- monolayer α-In2Se3 (tetrahedral In down) on TiN(100): ML-r²SCAN+rVV10 with HSE06 band edges (remark: this method failed a lab check) Schottky barrier to the conduction band -0.11 eV
- Ta (100) contact to monolayer MoSi2N4: ML-r²SCAN+rVV10 with HSE06 band edges (remark: this method failed a lab check) Schottky barrier to the conduction band -0.03 eV